W3Tc/a-HfO2 stack by ML-r2SCAN (remark: a learned potential made the glass) -> unrelaxed work of separation 2.9 J/m²
mercury manganese telluride Hg2MnTe3 in P21, no. 4 by ML-HSE06+D3 -> predicted band gap 1.1 eV
orthorhombic NaAlF4(010)/hexagonal SrPd5(10-10) interface by ML-r2SCAN+rVV10 (remark: this method failed a lab check) -> work of separation 0.7 J/m²
amorphous Si0.48B0.36Al0.16O0.55N0.79 by ML-r2SCAN with HSE06's shift (remark: a learned potential made the glass; this method failed a lab check) -> predicted Tauc gap 4.9 eV
GaAs0.3125P0.6875/In0.3125Al0.6875P heterojunction on a (110) GaAs substrate by ML-HSE06 with spin–orbit coupling (remark: this method failed a lab check) -> hole barrier from the first layer into the second 0.6 eV
SrSO4 in Cmcm, no. 63, (111) slab by ML-r2SCAN -> ionization energy 7.0 eV
Rh4Ta2O9 in Pbcn by ML-r2SCAN+U+rVV10 -> formation energy -1.8 eV per atom
Bi6MgO8(SO4)2 in C2, no. 5 by ML-r2SCAN+U (remark: without LO-TO splitting) -> highest zone-center phonon 1171 cm⁻¹
half-Heusler HfCoAs by ML-r2SCAN -> static dielectric constant 24
LaAs8 in P-1, (101) surface by ML-r2SCAN -> work function 4.5 eV
Sc3Bi4B4N3 in I4/mmm by ML-r2SCAN -> bulk modulus 52 GPa
CuZn(110)/SrO(110) (rock salt structure) by ML-r2SCAN+rVV10 (remark: this method failed a lab check) -> work of separation 1.4 J/m²
Zr6TaIr5 intermetallic in Cmmm, no. 65 by ML-r2SCAN -> predicted band gap 0.0 eV
platinum vanadium oxide PtVO4 in R3m, no. 160 by ML-r2SCAN+U and HSE06 -> static dielectric constant 16
Ti3VGa3Si3Mo2 in P4/mbm, no. 127 by ML-r2SCAN -> shear modulus 100 GPa
LaPdRuIn intermetallic in R3m, no. 160 by ML-r2SCAN -> plasma frequency 3.5 eV
c-BN(110)–Zr2Ni interface by ML-r2SCAN with HSE06 band edges (remark: this method failed a lab check) -> electron barrier 3.2 eV
hexagonal Ti2GaC(0001)/rhombohedral B6As(0001) interface by ML-r2SCAN+rVV10 (remark: this method failed a lab check) -> work of separation 5.1 J/m²
Al0.5625Ga0.4375As/AlAs0.1875P0.8125 heterojunction on a (110) InP substrate by ML-HSE06 with spin–orbit coupling (remark: this method failed a lab check) -> hole barrier from the first layer into the second 0.4 eV
Cs4KCuO2S in P4/mmm, no. 123 by ML-r2SCANh (remark: without LO-TO splitting) -> highest zone-center phonon 595 cm⁻¹
glassy 50.3TeO2·35.4CaO·14.3Y2O3 by ML-r2SCAN with HSE06's shift (remark: a learned potential made the glass; this method failed a lab check) -> predicted Tauc gap 3.9 eV
Sr21Ca3Ga6AgN9 in I4mm, no. 107 by ML-r2SCAN -> predicted band gap 0.0 eV
As2Te3 in C2/m, no. 12, tin dopant on an arsenic site (Sn_As) by ML-DD-RSH-CAM (remark: further charges may be stable) -> transition level above valence band (0/-1) 0.4 eV
a-Fe2O3 on 4H-SiC by ML-r2SCAN with hybrid band edges (remark: a learned potential made the glass; this method failed a lab check) -> electron barrier -0.1 eV
YMo(BO3)2 in C2 by ML-HSE06 -> predicted band gap 3.9 eV
double-layer GeAs2 by ML-r2SCAN+rVV10 (remark: this method failed a lab check) -> work of separation 0.32 J/m²
cesium lanthanum yttrium sulfide Cs4La3YS8 in R-3m, no. 166 by ML-r2SCAN+rVV10 (remark: without LO-TO splitting) -> highest zone-center phonon 275 cm⁻¹
bcc Na(110)/ferroelectric orthorhombic ZrO2(110) contact by ML-r2SCAN+rVV10 with HSE06 band edges (remark: this method failed a lab check) -> electron barrier 1.0 eV
cubic LaRh2(110)/orthorhombic Bi2SiO5(100) interface by ML-r2SCAN+rVV10 (remark: this method failed a lab check) -> work of separation 2.6 J/m²
Hf4Mn2GeB7 in Pnma, no. 62 by ML-r2SCAN -> bulk modulus 204 GPa
ScSb(BO3)2 in R-3, no. 148, (10-14) slab by ML-r2SCAN -> ionization energy 6.2 eV
amorphous Ga10Ge8Te82 (at.%) by ML-r2SCAN+rVV10 (remark: a learned potential made the glass) -> formation energy 0.0 eV/atom